# Properties predicted by machine learning for materials that may not exist (not simulated directly)

We ran ML-r2SCAN+rVV10 with HSE06 band edges on Pnnm RuP2(010) on P21/m ZrS3(001) and found that its valence offset (film less substrate) is 0.5 eV.

When the AlP0.4375As0.5625/AlSb0.0625As0.9375 interface on In0.375Ga0.625As(001) is calculated with ML-HSE06 with spin–orbit coupling (remark: this method failed a lab check), the hole barrier from the first layer into the second is -0.2 eV.

We ran ML-DFT (r2SCAN) on Ir3La deposited on a-SiO2 (remark: a learned potential made the glass) and found that its unrelaxed work of separation is 1.4 J/m².

We ran ML-DFT (r2SCAN) on IrCu3Y6Sr2O16 (#12) and found that its mean electron mass is 8 electron masses.

We ran ML-DFT (r2SCAN) on Ti3Au on Si(001), with segregated Se and found that its interface energy is 0.0 J/m².

When TiZrY (#59) is calculated with ML-DFT (r2SCAN), the shear modulus is 35 GPa.

We ran ML-DFT (r2SCAN) on Ga7Zn6Ba3Si5 (#6) and found that its predicted band gap is 0.0 eV.

When RhLa5Te4 (#111) is calculated with ML-r2SCAN, quasi-harmonic to first order, the mean linear thermal expansion at 300 K by r2SCAN is 12 10⁻⁶/K.

We ran ML-PBEsol+U on Na15Fr5I4O24 (#157) (remark: without LO-TO splitting) and found that its top optical phonon is 710 cm⁻¹.

When a NbNi3 contact to CdTe (110) is calculated with ML-DFT (r2SCAN), the interface energy is 1.1 J/m².

When an isolated Ir impurity in rhodium (#194) is calculated with ML-DFT (r2SCAN), the heat of solution from its element is 0.0 eV.

When single-layer PtSe2 on a NbC (100) electrode is calculated with ML-r2SCAN+rVV10, the unrelaxed work of separation is 1.0 J/m².

When the (110) surface of Cr3GeN (P-421m) is calculated with ML-DFT (r2SCAN), the work function is 4.1 eV.

When the (110) surface of FeGe2O4 (P4122) is calculated with ML-r2SCAN+rVV10, the ionization potential is 4.7 eV.

We ran ML-DFT (r2SCAN) on an isolated Mg impurity in germanium (#229) and found that its heat of solution from its element is 0.2 eV.

We ran ML-r2SCAN with HSE06 band edges on Al on Ti's site in Pb2ZrTiO6 (R3m) (remark: further charges may be stable) and found that its transition level above valence band (0/-1) is 0.4 eV.

When the (110) surface of Ba7In10Ga14Ni (P21/c) is calculated with ML-DFT (LDA), the surface energy is 0.7 J/m².

When amorphous Zn52Al19Ga16Sn13 oxide is calculated with ML-DFT (r2SCAN) (remark: a learned potential made the glass), the static dielectric constant is 12.

When a HfGe2 contact to SiGe (100) is calculated with ML-r2SCAN with HSE06 band edges (remark: this method failed a lab check), the electron barrier is 0.6 eV.

When CaSr2O3 (#164) is calculated with ML-DFT (r2SCAN), the mean electron mass is 0.6 electron masses.

When crystalline Re3ZrHf4 deposited on a-ZrO2 is calculated with ML-DFT (r2SCAN) (remark: a learned potential made the glass; this method failed a lab check), the effective work function is 3.6 eV.

We ran ML-DFT (r2SCAN) on the (010) surface of Cs2N2Cl (C2/m) and found that its surface energy is 0.2 J/m².

When Co on Li's site in Li3BO3 (P21/c) is calculated with ML-r2SCAN with HSE06 band edges (remark: further charges may be stable), the transition level above valence band (+1/0) is 4.0 eV.

We ran ML-r2SCAN+U on FeAl(ScO3)2 (R-3) and found that its mean electron mass is 17 electron masses.

We ran ML-HSE06+D3 on GeAsS (#17) and found that its energy of formation is -0.2 eV per atom.

We ran ML-DFT (r2SCAN) on CuBa2S3 (#194) and found that its energy of formation is -1.7 eV per atom.

When single-layer BiOI on a Tl (10-10) electrode is calculated with ML-r2SCAN+rVV10, the unrelaxed work of separation is 0.3 J/m².

We ran ML-DFT (r2SCAN) on ZnCu on amorphous Al2O3 (remark: a learned potential made the glass) and found that its unrelaxed work of separation is 0.8 J/m².

When Pb2Ga3Zr3Ag4 (Pnnm) is calculated with ML-DFT (r2SCAN), the bulk modulus is 97 GPa.

We ran ML-hybrid DFT (HSE06) on Bi2SeO6 (C2/m) and found that its electronic permittivity is 5.4.

We ran ML-RPBE on Cr2BaO4(100) surface (#227) and found that its adsorption energy of H by RPBE is -0.1 eV.

We ran ML-r2SCAN+U on Y3Tl2Cu6Bi3O13 (Pnma) and found that its shear modulus is 29 GPa.